Machine-learning estimates, not calculations

Within ML-predicted r2SCAN+rVV10, P4/mmm PdHg(101) on I4/mmm Pt2Si(100) is found to have a work of separation of 2.43 J/m².
Within ML-predicted r2SCAN+rVV10, Im-3m W (110) on P-1 CaGe2O5 (100) (remark: this method failed a lab check: work of separation) is found to have a work of separation of 2.15 J/m².
Within ML-predicted r2SCAN+rVV10, Fd-3m C(111) on P42/nmc ZrO2(001) is found to have a work of separation of 2.82 J/m².
R-3m NaRhO2 (0001) on R-3m Ca2Pt3O8 (0001) was studied in ML-predicted r2SCAN+rVV10, where its work of separation equals 1.93 J/m².
Fd-3m LaMg2 (100) on I-42m Cu2HgGeS4 (001) was studied in ML-predicted r2SCAN+rVV10 (remark: this method failed a lab check: work of separation), where its work of separation equals 2.29 J/m².
the monoclinic tungsten trioxide-structured WO3 (010)/CuAu (101) interface was studied in ML-predicted r2SCAN+rVV10 (remark: this method failed a lab check: a work of adhesion's change between two substrates), where its work of separation equals 0.47 J/m².
Within ML-predicted r2SCAN+rVV10, P2_1/c MoO2 (10-1) on P-3m1 Sb2Te (0001) is found to have a work of separation of 0.29 J/m².
the fluorite-structured CeO2 (110)/Ag (111) interface was studied in ML-predicted r2SCAN+rVV10 (remark: this method failed a lab check: a work of adhesion's change between two substrates), where its work of separation equals 0.85 J/m².
P4/nmm LaCuOS(001) on P41212 MgAs4(100) was studied in ML-predicted r2SCAN+rVV10, where its work of separation equals 1.35 J/m².
I4/mmm Pt2Si (100) on R-3m KYS2 (10-14) was studied in ML-predicted r2SCAN+rVV10 (remark: this method failed a lab check: work of separation), where its work of separation equals 0.96 J/m².
Within ML-predicted r2SCAN+rVV10, Cmcm ZrSi (010) on I4/mmm TiGa3 (112) is found to have a work of separation of 2.93 J/m².
Within ML-predicted r2SCAN+rVV10, Pm-3m Pd3Sn (100) on P4/nmm LaOF (100) (remark: this method failed a lab check: work of separation) is found to have a work of separation of 0.94 J/m².
Within ML-predicted r2SCAN+rVV10, P6_3/mmc Mg (0001) on I-42m Cu2WS4 (001) (remark: this method failed a lab check: work of separation) is found to have a work of separation of 0.46 J/m².
P6_3/mcm Zr5Ge3 (10-10) on Pmc2_1 AlInN2 (010) [wurtzite (10-10)] was studied in ML-predicted r2SCAN+rVV10 (remark: this method failed a lab check: work of separation), where its work of separation equals 3.13 J/m².
Within ML-predicted r2SCAN+rVV10, P4/nmm ZrSiS (001) on F-43m VFeSb (100) (remark: this method failed a lab check: work of separation) is found to have a work of separation of 1.57 J/m².
Within ML-predicted r2SCAN+rVV10, Cr(110) on MgCO3(10−14) (calcite structure) (remark: this method failed a lab check: a work of adhesion's change between two substrates) is found to have a work of separation of 0.71 J/m².
Within ML-predicted r2SCAN+rVV10, Fm-3m HoS(100) on C2/m Ni3Sn4(001) is found to have a work of separation of 1.49 J/m².
Within ML-predicted r2SCAN+rVV10, the FeB-structured TiB (210)/Zr (0001) interface (remark: this method has passed no lab check, and failed one on pairs that react) is found to have a work of separation of 3.82 J/m².
I4/mmm Gd2BiO2 (001) on I4/mmm Ca4Bi2O (001) was studied in ML-predicted r2SCAN+rVV10 (remark: this method failed a lab check: work of separation), where its work of separation equals 0.9 J/m².
Within ML-predicted r2SCAN+rVV10, the lithiophosphate-structured Li3PO4 (010)/Rh (001) interface (remark: this method failed a lab check: a work of adhesion's change between two substrates) is found to have a work of separation of 0.82 J/m².
Within ML-predicted r2SCAN+rVV10, P6_3/mmc Mg (10-10) on I4/mmm In (101) is found to have a work of separation of 1.19 J/m².
Within ML-predicted r2SCAN+rVV10, Pa-3 MgTe2(110) on F-43m BeSe(110) is found to have a work of separation of 0.4 J/m².
P-3m1 ZrTe2(0001) on P63/mcm Sc5Si3(0001) was studied in ML-predicted r2SCAN+rVV10, where its work of separation equals 1.63 J/m².
P6_3/mmc Er (10-11) on Cmcm SrSn (001) was studied in ML-predicted r2SCAN+rVV10, where its work of separation equals 1.6 J/m².
P6_3/mmc Er (10-10) on R-3m HgIn (10-14) was studied in ML-predicted r2SCAN+rVV10, where its work of separation equals 2.52 J/m².
Fd-3m NdPt2 (110) on P3_121 BeF2 (10-11) was studied in ML-predicted r2SCAN+rVV10 (remark: this method failed a lab check: work of separation), where its work of separation equals 1.09 J/m².
Pm-3m PrHg (111) on Pm-3m SmRh (111) was studied in ML-predicted r2SCAN+rVV10, where its work of separation equals 2.68 J/m².
Within ML-predicted r2SCAN+rVV10, Cmcm Pd3S (110) on I-42m Zr3GeO8 (101) (remark: this method failed a lab check: work of separation) is found to have a work of separation of 1.31 J/m².
Fm-3m Li2Se (111) on Fm-3m SrO (100) was studied in ML-predicted r2SCAN+rVV10, where its work of separation equals 0.87 J/m².
Within ML-predicted r2SCAN+rVV10, R-3m MoB2 (10-14) on P6_3/mmc RhTe (10-10) is found to have a work of separation of 1.68 J/m².
the B-terminated aluminium diboride-structured AlB2 (0001)/Cu (001) interface was studied in ML-predicted r2SCAN+rVV10 (remark: this method has passed no lab check, and failed one on pairs that react), where its work of separation equals 3.28 J/m².
Within ML-predicted r2SCAN+rVV10, Pm-3m HoHg (110) on R-3c LaAlO3 (10-14) (remark: this method failed a lab check: work of separation) is found to have a work of separation of 2.09 J/m².